# A fitted model's guesses for possibly hypothetical materials (not calculations)

With ML-r²SCAN+rVV10, we obtain for Fm-3m Au(111) on Pnma GeS(001), fit 4 (remark: this method failed a lab check) a work of separation of 0.79 J/m^2. With ML-r²SCAN+rVV10, we obtain for Pm-3m ScPt(111) on R-3m KLuS2(0001) (remark: this method failed a lab check) a work of separation of 0.43 J/m^2. With ML-r²SCAN+rVV10, we obtain for the orthorhombic perovskite SrNbO3 (100)/tetragonal Ba3TiS5 (001) interface (remark: this method failed a lab check) a work of separation of 1.11 J/m^2. Calculations on C2/c Cu6Sn5(100) on F-43m InP(110) with ML-r²SCAN+rVV10 (remark: this method failed a lab check) yield a work of separation of 1.17 J/m^2. With ML-r²SCAN+rVV10, we obtain for the orthorhombic Ge2ON2 (110)/matlockite-type PbBrF (001) interface (remark: this method failed a lab check) a work of separation of 0.48 J/m^2. With ML-r²SCAN+rVV10, we obtain for P6/mmm BaAg5(0001) on Fm-3m Rb2Te(111) (remark: this method failed a lab check) a work of separation of 0.47 J/m^2. With ML-r²SCAN+rVV10, we obtain for I4/mmm Ca4P2O(001) on Fd-3m Bi2Ru2O7(111), fit 2 (remark: this method failed a lab check) a work of separation of 1.77 J/m^2. Calculations on the 1T-PtTe2 (0001)/hexagonal LaCu2 (10-11) interface with ML-r²SCAN+rVV10 (remark: this method failed a lab check) yield a work of separation of 1.50 J/m^2.